Machine-learning estimates, not calculations

4H-SiC in P63mc, one Be atom in place of a host Si atom paired with substitutional Cl on the Si site at nearest-neighbour distance by surrogate HSE06 (remark: shallow levels aren't counted) => position of the +1/0 level above the VBM 1.47 eV
HfO2 in Pca21, nearest-neighbour pair of the La-on-Hf substitution and the Ni_i defect by ML-HSE06 (remark: shallow levels aren't counted) => ε(-1/-2) referenced to the valence band edge 5.42 eV
bulk 2H-MoS2, B atom occupying a Mo site paired with a Re atom occupying a Mo site by estimated HSE06 => complex binding energy for total charge 0 0.42 eV
wurtzite AlN, Br on N's site next to Zn on Al's site by ML-HSE06 (remark: shallow levels aren't counted) => +1/-1 charge-state transition energy above the VBM 4.85 eV